# Predictions of a model fitted to DFT for real and hypothetical materials (not simulated directly)

Calculations on Ba3Mg on a HfSiO4 substrate with ML-DFT (r2SCAN) (remark: a learned potential made the glass) yield a work per unit area to separate the interface without relaxation of 2.55 J m-2.
Calculations on Re3Pd on a HfO2 substrate, with 4.5 O/nm² at the interface with ML-DFT (r2SCAN) (remark: a learned potential made the glass) yield a work per unit area to separate the interface without relaxation of 2.53 J m-2.
Calculations on crystalline NbRu on a HfO2 substrate, with 4.5 O/nm² at the interface with ML-DFT (r2SCAN) (remark: a learned potential made the glass) yield a work per unit area to separate the interface without relaxation of 3.16 J m-2.
With ML-DFT (r2SCAN), we obtain for MoW on a ZrO2 substrate (remark: a learned potential made the glass) a work per unit area to separate the interface without relaxation of 2.97 J m-2.
With ML-DFT (r2SCAN), we obtain for Pb3Zr on a SiO2 substrate (remark: a learned potential made the glass) a work per unit area to separate the interface without relaxation of 0.05 J m-2.
Calculations on Hf3Al on a SiO2 substrate with ML-DFT (r2SCAN) (remark: a learned potential made the glass) yield a work per unit area to separate the interface without relaxation of 2.62 J m-2.
With ML-DFT (r2SCAN), we obtain for crystalline WAlN2 on a ZrO2 substrate (remark: a learned potential made the glass) a work per unit area to separate the interface without relaxation of 3.04 J m-2.
With ML-DFT (r2SCAN), we obtain for OsSr on a SiO2 substrate (remark: a learned potential made the glass) a work per unit area to separate the interface without relaxation of 2.16 J m-2.
With ML-DFT (r2SCAN), we obtain for crystalline Au3Cu on a ZrO2 substrate (remark: a learned potential made the glass) a work per unit area to separate the interface without relaxation of 0.56 J m-2.
Calculations on crystalline Zr3AlC4 on a HfO2 substrate with ML-DFT (r2SCAN) (remark: a learned potential made the glass) yield a work per unit area to separate the interface without relaxation of 3.14 J m-2.
With ML-DFT (r2SCAN), we obtain for crystalline Zr3W on amorphous ZrO2 with 7 O/nm² between them (remark: a learned potential made the glass) a work per unit area to separate the interface without relaxation of 3.19 J m-2.
With ML-DFT (r2SCAN), we obtain for Ta3Re on a ZrO2 substrate, with 4.5 O/nm² at the interface (remark: a learned potential made the glass) a work per unit area to separate the interface without relaxation of 3.74 J m-2.
Calculations on crystalline Ti3Ta on a HfSiO4 substrate with ML-DFT (r2SCAN) (remark: a learned potential made the glass) yield a work per unit area to separate the interface without relaxation of 3.41 J m-2.
Calculations on largely disordered AlBe on a ZrO2 substrate, with 4.5 O/nm² at the interface with ML-DFT (r2SCAN) (remark: a learned potential made the glass) yield a work per unit area to separate the interface without relaxation of 3.62 J m-2.
Calculations on AlPd on an Al2O3 substrate with ML-DFT (r2SCAN) (remark: a learned potential made the glass) yield a work per unit area to separate the interface without relaxation of 1.39 J m-2.
With ML-DFT (r2SCAN), we obtain for NBa on a HfO2 substrate, with 4.5 O/nm² at the interface (remark: a learned potential made the glass) a work per unit area to separate the interface without relaxation of 2.87 J m-2.